This document contains no calculations or measurements, only machine-learned estimates of what each named method would give. Some random noise has been added.

Going by surrogate r²SCAN, the relaxed work of separation for the ruthenium(0001)/rock salt-structured magnesium oxide (110) boundary decorated with oxygen at a dose of 7.2e14 cm^-2 (remark: not checked against measurements) should be 0.9 J/m2.
For reference, the surrogate r²SCAN work of separation (relaxed separated slabs minus the joined interface, per unit area, with the impurity on its preferred side) for tin(100)/Co-ended FeSi-structured cobalt monosilicide (111) with 4.5 chlorine atoms per square nanometre between film and substrate (remark: not checked against measurements) is about 0.68 J/m2.
This section concerns the complex formed when an interstitial sodium atom joins the vacancy-dopant cluster P4V in diamond-cubic Ge (Fd-3m, cubic), whose neutral-interstitial binding energy in surrogate HSE06 is 2.80 eV.
The surrogate r²SCAN number for the interface segregation energy (referenced to the dopant inside the semiconductor, negative if the best interface site attracts it) of an interstitial boron atom where platinum silicide meets SiGe(110) (remark: an idealized interface) is -3.13 eV.
The surrogate r²SCAN segregation energy (best interface site versus semiconductor bulk, negative values favour pile-up) for yttrium monoselenide on silicon(100) with the scandium interstitial at the interface (remark: an idealized interface) is -1.6 eV.
